Estimates, from a fitted model

Columns: ML-estimated Debye temperature [kelvin]; ML-estimated melting point T_m [K]; ML-estimated formation enthalpy [eV per atom]
SiInSe 223 1108 -0.47
Ni0.9584Rh0.0296Ge0.996Al0.016 380 1125 -0.31
Te3Pd1.6Pt0.4 206 1101 -0.33
Ba2.9Y1.1Bi3 154 1546 -1.10
CuTiO2 467 1686 -2.27
Mg3Sb0.2487Tb0.2487Bi1.4925Te0.01 198 1141 -0.42
TiWZr 249 2003 -0.05
Gd2Hf0.2Zr1.8O7 501 2477 -3.80
Pr5As1.39B1.61 226 1500 -0.68
Ru4GdGe12 (Im-3) 352 1401 -0.33
Ag2ZnSn0.36Ge0.64Se4 194 1079 -0.39
CoTiS (F-43m) 512 1758 -0.99
DyGdO3 397 2506 -3.84
Nb0.86Hf0.14 243 2431 -0.05
Ta0.89Zr0.11 244 2876 -0.03
Co0.84Fe2.16Si 505 1575 -0.31
CuCsN2 186 782 0.05
NdCuGe 303 1529 -0.71
Ru2RbSb2 187 1397 -0.29
Re0.5Mo0.5 378 2798 0.01
Sr2Mn3P2O2 (I4/mmm) 308 1625 -1.68
Nb20.4Ru2.85Ir2.85Ge3.9 371 2176 -0.37
NaSiFe 362 1155 -0.15
CaCo1.71Fe0.15As2 265 1328 -0.63
AlNdP3B3O15 578 1316 -2.92
Cu2CaSb2 234 1190 -0.47
Zn0.2Cu0.8O 354 1401 -0.94
Cu2FeTa 326 1419 -0.01
Pd0.22Rh0.78 438 1967 0.02
Cr3P7 696 1464 -0.40
NiPrSi3 437 1639 -0.68
La0.008Y0.992As0.98P0.02O4 489 1892 -2.73